Machine-learning estimates, not calculations

estimated r²SCAN+rVV10 predicts that Pm-3m TmMg(100) on C2/c Y2MoO6(010) (remark: this method failed a lab check: work of separation) has a work of separation of 3.36 J/m². estimated r²SCAN+rVV10 gives R-3m CdCl2(0001) on Fm-3m NaF(100) a work of separation of 0.21 J/m².